Output of a DFT surrogate for real and hypothetical materials (not simulated directly)

Crystal  Space group  Functional  Density of electronic states at ε<sub>F</sub> [per eV per atom]
Er<sub>3</sub>Co<sub>2</sub>Ga<sub>4</sub>  C2/m  ML-r²SCAN  0.480
Ca<sub>2</sub>LaCu<sub>6</sub>  P6/mmm  ML-r²SCAN  0.515
BaRh<sub>2</sub>Si<sub>2</sub>  P-3m1  ML-r²SCAN  0.337
Co<sub>3</sub>Ag<sub>2</sub>Ni  P4/mmm  ML-r²SCAN  0.605
IrPdZnIn  F-43m  ML-r²SCAN  0.407
Cd<sub>2</sub>Mn<sub>3</sub>SbS<sub>8</sub>  C2/m  ML-r²SCAN  0.234
Mn<sub>3</sub>CrGa<sub>4</sub>Ge<sub>8</sub>  Immm  ML-r²SCAN  0.284
CaPt<sub>2</sub>InBe  P4/nmm  ML-r²SCAN  0.341